A fitted model's guesses for known or invented materials (not calculations):

According to ML-r2SCAN+rVV10, K2CsAlP2 (#155) has a hole density-of-states effective mass of 3.64 m_e. According to ML-DFT (r2SCAN), LaV2CdGa2ReO14 (P3) has a hole density-of-states effective mass of 10.8 m_e.